1. NiNb2O6 (C2/m): ML-r²SCAN atomisation energy per atom 6.37 eV atom⁻¹
2. CrMg2Pd8 (C2/m): ML-r²SCAN atomisation energy per atom 3.98 eV atom⁻¹